potassium manganese fluoride (100) [Pm-3m] covered by tungsten(110) [Im-3m] was studied in ML-r2SCAN+rVV10 (remark: this method failed a lab check), where its ideal work of separation (W$_{sep}$) equals 1.2 J m-2.
orthorhombic Ra$_{3}$Mg$_{3}$Cd$_{6}$Sb$_{8}$ [Ama2] was studied in ML-HSEsol, where its ε$_{∞}$ equals 12.
The (100) surface of ZnBiCuSe3 [P21/m] (from the bulk band edges) was studied in ML-r2SCAN+rVV10, where its E$_{vac}$ − E$_{VBM}$ equals 4.7 eV.
melt-quenched amorphous As$_{33}$Se$_{39}$Zn$_{28}$ was studied in ML-r2SCAN with HSE06's shift (remark: a learned potential made the glass; this method failed a lab check), where its predicted Tauc gap equals 1.5 eV.